Estimates for ideal, clean interfaces

Formula & Method & Remark & Work of separation W$_{sep}$ [J m⁻²] \\
\hline
yttrium antimonide (100) (Fm-3m) on a Co$_2$MnAl(100) (Fm-3m) substrate & surrogate r²SCAN+rVV10 & - & 2.25 \\
I4/mmm TiGa3(001) on P63/mmc Nb2AlC(0001) & surrogate r²SCAN+rVV10 & - & 4.47 \\
ruthenium dioxide (101) (P4$_2$/mnm) on a SrAgP(10-12) (P6$_3$/mmc) substrate & surrogate r²SCAN+rVV10 & this method failed a lab check: work of separation & 1.69 \\
ditantalum nitride (10-10) (P-31m) on a LaCuO$_3$(11-20) (R-3c) substrate & surrogate r²SCAN+rVV10 & - & 4.98 \\
Imm2 Cu2SnTe3(101) on P63/mmc MoTe2(0001) & surrogate r²SCAN+rVV10 & this method failed a lab check: work of separation & 0.38 \\
technetium(10-10) (P6$_3$/mmc) on a ruthenium(0001) (P6$_3$/mmc) substrate & surrogate r²SCAN+rVV10 & - & 5.2 \\
tin(100)/germanium dioxide (110) (rutile structure) stack & surrogate r²SCAN+rVV10 & this method failed a lab check: a work of adhesion's change between two substrates & 0.74 \\
Ta$_3$B$_2$(111) (P4/mbm) on a scandium(III) telluride (001) (Fddd) substrate & surrogate r²SCAN+rVV10 & this method failed a lab check: work of separation & 1.67 \\
tin disulfide (0001) (P-3m1) on a Ge$_4$As$_2$Te$_7$(0001) (R-3m) substrate & surrogate r²SCAN+rVV10 & - & 0.27 \\
FeNi$_3$(100) (Pm-3m) on an indium(110) (I4/mmm) substrate & surrogate r²SCAN+rVV10 & - & 2.64 \\
Pm-3m ErMg(110) on I4/mcm Hf2Ge(112) & surrogate r²SCAN+rVV10 & - & 2.74 \\
tungsten disilicide (001) (I4/mmm) on a scandium oxysulfide (0001) (P6$_3$/mmc) substrate & surrogate r²SCAN+rVV10 & this method failed a lab check: work of separation & 1.49 \\
P63/mmc WSe2(0001) on F-43m LuNiSb(110) & surrogate r²SCAN+rVV10 & - & 0.6 \\
Ag$_3$Sn(001) (Pmmn) on a BaAgSb(10-12) (P6$_3$/mmc) substrate & surrogate r²SCAN+rVV10 & this method failed a lab check: work of separation & 1.18 \\
Imma Zn2SnO4(001) [spinel (100)] on F-43m TiPtGe(110) & surrogate r²SCAN+rVV10 & - & 2.61 \\
Ti$_3$B$_4$(001) (Immm) on a SiC$_2$N$_4$(110) (Pn-3m) substrate & surrogate r²SCAN+rVV10 & this method failed a lab check: work of separation & 0.95 \\